Estimates from a network trained on simulations (not simulated directly).

ML-r²SCAN+rVV10 with HSE06 band edges gives K(110)/SnO<sub>2</sub>(101) an n-SBH of -0.5 eV.
ML-r²SCAN+rVV10 with HSE06 band edges gives Cr(110) on SnO2(101) (rutile structure) an n-SBH of -0.4 eV.
ML-r²SCAN+rVV10 with HSE06 band edges predicts that Rh(111)/KCl(001) has an n-SBH of 2.9 eV.
ML-r²SCAN+rVV10 with HSE06 band edges predicts that La(111) on SnO2(110) (rutile structure) has an n-SBH of -0.6 eV.
ML-r²SCAN+rVV10 with HSE06 band edges gives Ni(001)/BaSO<sub>4</sub>(100) an n-SBH of 3.2 eV.
ML-r²SCAN+rVV10 with HSE06 band edges gives Ta(110)/GaPO<sub>4</sub>(01−12) an n-SBH of 2.3 eV.
ML-r²SCAN+rVV10 with HSE06 band edges predicts that Bi(0001)/LaAlO<sub>3</sub>(11−20) has an n-SBH of 1.8 eV.
ML-r²SCAN+rVV10 with HSE06 band edges gives Rh(111) on BaO(001) (rock salt structure) an n-SBH of 1.7 eV.
ML-r²SCAN+rVV10 with HSE06 band edges predicts that Ag(001)/Ta<sub>3</sub>N<sub>5</sub>(110) has an n-SBH of 0.3 eV.
ML-r²SCAN+rVV10 with HSE06 band edges gives CuZn(110)/ScPO<sub>4</sub>(100) an n-SBH of 2.0 eV.
ML-r²SCAN+rVV10 with HSE06 band edges gives Pt(111)/Na<sub>2</sub>O(110) an n-SBH of 1.4 eV.
ML-r²SCAN+rVV10 with HSE06 band edges gives Ca(111) on Al-ended LiAlO2(101) (γ-LiAlO2 structure) an n-SBH of 1.9 eV.
ML-r²SCAN+rVV10 with HSE06 band edges predicts that RuAl(110)/BaO-terminated BaTiO<sub>3</sub>(001) has an n-SBH of 1.1 eV.
ML-r²SCAN+rVV10 with HSE06 band edges predicts that Pd(111)/MoO<sub>3</sub>(100) has an n-SBH of 0.4 eV.
ML-r²SCAN+rVV10 with HSE06 band edges predicts that CuZn(110) on KCl(110) (rock salt structure) has an n-SBH of 3.0 eV.
ML-r²SCAN+rVV10 with HSE06 band edges gives In(101)/β-gallia-type Ga<sub>2</sub>O<sub>3</sub>(100) an n-SBH of 0.3 eV.
ML-r²SCAN+rVV10 with HSE06 band edges gives Ag(111)/ZrO2-terminated BaZrO<sub>3</sub>(001) an n-SBH of 1.8 eV.
ML-r²SCAN+rVV10 with HSE06 band edges predicts that RuAl(110)/CaWO<sub>4</sub>(112) has an n-SBH of 1.4 eV.
ML-r²SCAN+rVV10 with HSE06 band edges predicts that Ti(0001)/AlPO<sub>4</sub>(10−12) has an n-SBH of 2.6 eV.
ML-r²SCAN+rVV10 with HSE06 band edges gives Hf(0001)/Sr-terminated SrHfO<sub>3</sub>(101) an n-SBH of 1.3 eV.
ML-r²SCAN+rVV10 with HSE06 band edges gives CoAl(110)/CaTiO<sub>3</sub>(100) an n-SBH of 0.1 eV.
ML-r²SCAN+rVV10 with HSE06 band edges predicts that Li(110)/MgO(110) has an n-SBH of 2.1 eV.
ML-r²SCAN+rVV10 with HSE06 band edges predicts that Al(001)/LiTaO<sub>3</sub>(11−20) has an n-SBH of 0.7 eV.
ML-r²SCAN+rVV10 with HSE06 band edges predicts that CuZn(110)/V<sub>2</sub>O<sub>5</sub>(001) has an n-SBH of 0.5 eV.